According to ML-r²SCAN, GdHO5S [P2_1/c, monoclinic] has an estimated electronic band gap of 4.7 eV.
At the ML-r²SCAN level, Y2AgSe (yttrium silver selenide) [Cmcm, orthorhombic] shows an estimated electronic band gap of 0.0 eV.
At the ML-r2SCAN+rVV10 level, F24O17P6S2Zr3 [P-1, triclinic] shows an estimated electronic band gap of 4.9 eV.
According to ML-r²SCAN, Hf2NiAs [P21/m] has an estimated electronic band gap of 0.0 eV.